AlGaSe₄Sr (P4/nbm); ML-DFT-r2SCAN; r2SCAN electronic dielectric constant 5.4
Mg2GeP2Se (I-4m2), (116) surface; ML-DFT-r2SCAN; ionisation energy 5.5 eV
PbSn₀.₅Ti₀.₅O₃/LaAl₀.₇₅Y₀.₂₅O₃ (substrate: SrTiO₃(001)); an ML model of a dielectric-dependent hybrid + spin-orbit coupling (remark: this method failed a lab check); CBM of the second layer relative to the first layer 2.3 eV
β-AlGaO₃/β-Al₁.₅In₀.₂₅Ga₀.₂₅O₃ (substrate: β-Al₀.₂₅Ga₁.₇₅O₃(010)); an ML model of a dielectric-dependent hybrid + spin-orbit coupling (remark: this method failed a lab check); VBM of the first layer relative to the second layer 0.2 eV
C₂₃H₂₄Cl₂IrV₅O₂P (P1); ML-r²SCAN+rVV10; electron effective mass 13 m_0
Fe₀.₆₁B₀.₃₃P₀.₀₆ amorphous alloy; ML-DFT-r2SCAN (remark: a learned potential made the glass); formation energy -0.1 eV atom⁻¹
Ni₆Ti₂₃Zr₄ (C2/m), (001)-oriented surface; ML-DFT-r2SCAN; work function 3.6 eV
MnTaNbO6 (P21212), N on O's site; ML-DFT-HSE06 (remark: further charges may be stable); transition level ε(-1/0) measured from the VBM 1.1 eV
GeMoNbO₁₀V (C2/m); ML-r²SCAN+U+rVV10; effective mass of holes 3.2 m_0
Te₆Zn (P1̄); ML-r²SCAN+rVV10; effective mass of holes 0.30 m_0
CdCu₂SiTe₄ (I4̄2m), substitutional aluminum impurity at the silicon site (Al_Si); ML-DFT-HSE06 (remark: further charges may be stable); transition level ε(-1/0) measured from the VBM 0.0 eV
B₂C₂Pr (P4/mbm), (001)-oriented surface; ML-DFT-r2SCAN; work function 2.8 eV
C₁₅H₁₀Cl₂O (P1̄); ML-r²SCAN+rVV10; effective mass of holes 8 m_0
BaCsF₁₀PrSi (P4/nmm); ML-DFT-r2SCAN; effective mass of holes 10 m_0
AsBiF₁₆Pr₂Rb₄ (P1), (100)-oriented surface; ML-DFT-PBEsol; surface energy 0.3 J/m2
Ba4Zn23 (Pm-3n); ML-r²SCAN, quasi-harmonic to first order; direction-averaged linear expansion coefficient α_L(300 K) computed with the r2SCAN functional 21 ppm/°C